formula	theory	remark	energy of formation [eV atom⁻¹]
non-crystalline As19Sb38Se43	ML-r2SCAN+rVV10	a learned potential made the glass	-0.08
non-crystalline (SnO2)0.63(Nb2O5)0.308(Ga2O3)0.062	ML-r2SCAN+rVV10	a learned potential made the glass	-2.29
non-crystalline (ZnO)0.824(Al2O3)0.176	ML-r2SCAN+rVV10	a learned potential made the glass	-2.12
non-crystalline Si89N11 (at.%, mass density 2.351 g cm⁻³)	ML-r2SCAN+rVV10	a learned potential made the glass	0.08
amorphous As64Co36 oxide	ML-r2SCAN+rVV10	a learned potential made the glass	-1.59
amorphous Zn43Si36N16In5 oxide	ML-r2SCAN+rVV10	a learned potential made the glass	-2.23
amorphous Co88W6Zr6	ML-r2SCAN	a learned potential made the glass	0.11
non-crystalline Ta12Zn9Sb50Se29	ML-r2SCAN+rVV10	a learned potential made the glass	-0.20
non-crystalline Ge23Te71Se6	ML-r2SCAN+rVV10	a learned potential made the glass	0.06
non-crystalline Ga19Ge22Te27Se32	ML-r2SCAN+rVV10	a learned potential made the glass	-0.25
amorphous Zn86Hf14 oxide	ML-r2SCAN+rVV10	a learned potential made the glass	-1.95
non-crystalline (SiO2)0.611(Y2O3)0.285(B2O3)0.104	ML-r2SCAN+rVV10	a learned potential made the glass	-3.30
non-crystalline (Ga2O3)0.575(MgO)0.22(HfO2)0.205	ML-r2SCAN+rVV10	a learned potential made the glass	-2.38
amorphous Co78B19Y3	ML-r2SCAN	a learned potential made the glass	0.02
non-crystalline Ga14Ge38Se48	ML-r2SCAN+rVV10	a learned potential made the glass	-0.25
non-crystalline (SrO)0.7(SiO2)0.3	ML-r2SCAN+rVV10	a learned potential made the glass	-3.21
non-crystalline (ZnO)0.864(In2O3)0.091(Y2O3)0.045	ML-r2SCAN+rVV10	a learned potential made the glass	-1.78
amorphous Al60La25P15 oxide	ML-r2SCAN+rVV10	a learned potential made the glass	-3.28
a-Ba60Ag23In17	ML-r2SCAN+rVV10	a learned potential made the glass	-0.22
non-crystalline Nb44Sr13Sb17Se26	ML-r2SCAN+rVV10	a learned potential made the glass	-0.61
non-crystalline (Sc2O3)0.54(Ta2O5)0.46	ML-r2SCAN+rVV10	a learned potential made the glass	-3.43
non-crystalline Hf17C17N16H50 (mass density 2.322 g cm⁻³)	ML-r2SCAN+rVV10	a learned potential made the glass	-0.57
non-crystalline (In2O3)0.299(ZnO)0.325(MgO)0.247(SnO2)0.13	ML-r2SCAN+rVV10	a learned potential made the glass	-1.90
amorphous Al44La31Mn25 oxide	ML-r2SCAN+rVV10	a learned potential made the glass	-3.07
non-crystalline Ge43Te48S9	ML-r2SCAN+rVV10	a learned potential made the glass	0.02
non-crystalline Mg55Al30H15 (mass density 2.109 g cm⁻³)	ML-r2SCAN+rVV10	a learned potential made the glass	0.05
amorphous Te53Co47 oxide	ML-r2SCAN+rVV10	a learned potential made the glass	-1.30
amorphous Si62Co38 oxynitride with 50% N	ML-r2SCAN+rVV10	a learned potential made the glass	-1.63
non-crystalline Sb72Te28	ML-r2SCAN+rVV10	a learned potential made the glass	0.07
non-crystalline Y12Sn11As10Te67	ML-r2SCAN+rVV10	a learned potential made the glass	-0.22
non-crystalline Si0.7Al0.3O0.984N0.578	ML-r2SCAN+rVV10	a learned potential made the glass	-2.24
non-crystalline (TeO2)0.919(Al2O3)0.049(Ta2O5)0.032	ML-r2SCAN+rVV10	a learned potential made the glass	-1.38